1. Cd$_{0.1875}$Mg$_{0.8125}$S/Al$_{0.625}$Ga$_{0.375}$As$_{0.8125}$P$_{0.1875}$ heterojunction, strained to Ge (001): ML-HSE06 with spin–orbit coupling (remark: this method failed a lab check) electron barrier from the first layer into the second 0.10 eV
2. Al$_{0.6875}$Ga$_{0.3125}$P$_{0.625}$Sb$_{0.375}$/In$_{0.9375}$Al$_{0.0625}$As$_{0.25}$P$_{0.75}$ heterojunction, strained to GaAs (001): ML-HSE06 with spin–orbit coupling (remark: this method failed a lab check) electron barrier from the first layer into the second -0.33 eV
3. In$_{0.4375}$Al$_{0.4375}$Ga$_{0.125}$As/GaAs$_{0.75}$P$_{0.125}$Sb$_{0.125}$ heterojunction, strained to GaAs (001): ML-HSE06 with spin–orbit coupling (remark: this method failed a lab check) electron barrier from the first layer into the second -0.01 eV
4. ZnSe$_{0.6875}$Te$_{0.3125}$/In$_{0.1875}$Ga$_{0.8125}$P heterojunction, strained to GaAs (001): ML-HSE06 with spin–orbit coupling (remark: this method failed a lab check) electron barrier from the first layer into the second 0.02 eV
5. AlAs0.9375Sb0.0625/Ge0.96875Sn0.03125 on Si(110): ML-HSE06 with spin–orbit coupling (remark: this method failed a lab check) electron barrier from the first layer into the second 0.18 eV
6. MgS$_{0.5625}$Te$_{0.4375}$/Zn$_{0.4375}$Mg$_{0.5625}$S$_{0.6875}$Te$_{0.3125}$ heterojunction, strained to ZnTe (001): ML-HSE06 with spin–orbit coupling (remark: this method failed a lab check) electron barrier from the first layer into the second -0.42 eV
7. InP$_{0.875}$Sb$_{0.125}$/InAs$_{0.375}$P$_{0.1875}$Sb$_{0.4375}$ heterojunction, strained to InAs$_{0.5}$P$_{0.5}$ (001): ML-HSE06 with spin–orbit coupling (remark: this method failed a lab check) electron barrier from the first layer into the second -0.07 eV
8. Al$_{0.375}$Ga$_{0.625}$N/Mg$_{0.3125}$Zn$_{0.6875}$O heterojunction, strained to ZnO (0001): ML-HSE06 with spin–orbit coupling (remark: this method failed a lab check) electron barrier from the first layer into the second -0.32 eV
9. In0.8125Ga0.1875As/Al0.4375Ga0.5625As on GaAs(001): ML-HSE06 with spin–orbit coupling (remark: this method failed a lab check) electron barrier from the first layer into the second 0.93 eV
10. indium arsenide/In$_{0.5625}$Ga$_{0.4375}$As heterojunction, strained to InAs (001): ML-HSE06 with spin–orbit coupling (remark: this method failed a lab check) electron barrier from the first layer into the second 0.07 eV
11. zinc telluride/MgS$_{0.6875}$Se$_{0.3125}$ heterojunction, strained to GaSb (001): ML-HSE06 with spin–orbit coupling (remark: this method failed a lab check) electron barrier from the first layer into the second -0.20 eV
12. aluminum phosphide/Al$_{0.3125}$Ga$_{0.6875}$P heterojunction, strained to Al$_{0.8125}$Ga$_{0.1875}$P (001): ML-HSE06 with spin–orbit coupling (remark: this method failed a lab check) electron barrier from the first layer into the second 0.41 eV